Estimates for ideal, clean interfaces

- HfSiO4(100) (zircon type) with a K(110) overlayer: estimated r2SCAN+rVV10 (remark: this method failed a lab check: a work of adhesion's change between two substrates) work of separation 0.7 J/m²
- cubic LaSb(100) on a CsCl-type TbZn(100) substrate: estimated r2SCAN+rVV10 work of separation 1.6 J/m²
- orthorhombic InI(010) on a trigonal ZrSe2(0001) substrate: estimated r2SCAN+rVV10 work of separation 0.3 J/m²
- tetragonal WSi2(001) on a trigonal Ni2In3(0001) substrate: estimated r2SCAN+rVV10 work of separation 2.1 J/m²
- hexagonal YGa2(0001) on a hexagonal SrCuAs(11-20) substrate: estimated r2SCAN+rVV10 (remark: this method failed a lab check: work of separation) work of separation 1.9 J/m²
- hexagonal ScAl3C3(0001) on a cuprite Cu2O(111) substrate: estimated r2SCAN+rVV10 work of separation 1.9 J/m²
- Pnma GeSe(100) on R-3m MgCN2(11-20): estimated r2SCAN+rVV10 work of separation 0.4 J/m²
- cubic ZrC(100) on an oP10-CrB4(001) substrate: estimated r2SCAN+rVV10 work of separation 3 J/m²